Estimates, from a fitted model

Columns: ML-estimated band gap [eV]; ML-estimated enthalpy of formation [eV atom⁻¹]
Fd-3m KAl0.81Te1.19O6 3.42, -1.9
RbNb<sub>3</sub>(SeO<sub>6</sub>)<sub>2</sub> 3.46, -2.2
ErGdO<sub>3</sub> 5.77, -3.9
Ba<sub>2</sub>Ti<sub>4</sub>O<sub>9</sub>F<sub>2</sub> 3.20, -3.5
TiCuSe<sub>3</sub> 0.44, -0.9
RbEuBr<sub>3</sub> 2.96, -2.3
TlAuI3 1.09, -0.34
CsEuH<sub>3</sub> 2.18, -0.52
PrGa0.15Al0.85S3 2.68, -1.9
LiAs<sub>3</sub>Sr<sub>0.96</sub>Eu<sub>0.04</sub>S<sub>6</sub> 1.93, -0.78
Tb<sub>2</sub>HfS<sub>5</sub> 1.48, -2.1
hexagonal Ba<sub>2</sub>N<sub>2</sub>Fe<sub>2</sub>O (P6<sub>3</sub>/mmc) 0.62, -1.1
Mg<sub>1.92</sub>Cd<sub>0.08</sub>Si 0.83, -0.21
hexagonal Ga<sub>2</sub>BP<sub>3</sub>O<sub>12</sub> (P6<sub>3</sub>/m) 6.89, -2.5
Cd<sub>1.83</sub>Ge<sub>0.17</sub>O 1.05, -0.79
YSb<sub>1.7</sub>Bi<sub>0.3</sub>IO<sub>4</sub> 2.07, -2.1